# Values estimated by a neural network (not calculations)

Compound; Symmetry; Functional; Hole mass [m_e]
copper thorium bromide (Cu₂ThBr₆); R3̄; ML-r2SCAN+rVV10; 4.8
As₄Br₃Ca₈Cl; R3̄m; ML-r2SCAN+rVV10; 1.47
(C₄H₈N₁₀)Cl₂·2H₂O; P1̄; ML-r2SCAN+rVV10; 7.5
Y4AlMn3O12; P-1; ML-r2SCAN+U; 1.96
potassium sodium rhodium hydride (KNa₂RhH₆); P3̄m1; ML-DFT-r2SCAN; 23.1
P9H9Br3N2O3; P-1; ML-r2SCAN+rVV10; 4.8
Zr31RuO64; P-42m; ML-DFT-r2SCAN; 20.0
lanthanum chromium titanium oxide (LaCrTiO₆); P3̄1c; ML-r2SCAN+U; 3.5
B₆Fe₄O₁₃; Cc; ML-r2SCAN+U; 35
cesium zinc tin selenide (Cs₂ZnSnSe₄); P2/c; ML-r2SCAN+rVV10; 1.59
Hg₂V₂O₇·2H₂O; P1̄; ML-DFT-r2SCAN; 3.7
C3H4Se2OPt; P21212; ML-r2SCAN+rVV10; 2.06